Predictions of a model fitted to DFT for known or invented materials (not simulated directly)

ML-r2SCAN+rVV10 predicts that Ag2F24Hf3Li6Sn (R-3) has a conduction-band effective mass of 0.80 m_0.
ML-r2SCAN+rVV10 with HSE06 band edges gives monolayer TiS3 on a HfN(100) electrode (remark: this method failed a lab check) an n-type Schottky barrier of 0.07 eV.